Calculated results with some random noise added

Q: What does approximate HSE06 give for the 1NN complex of F at a site normally held by O with a single Sr atom replacing Hf in ferroelectric orthorhombic HfO2 (remark: the host may rearrange around F_O–Sr_Hf(+1))?
A: The stabilization energy of the pair in F_O(+1) + Sr_Hf(0) → F_O–Sr_Hf(+1) is 0.7 eV.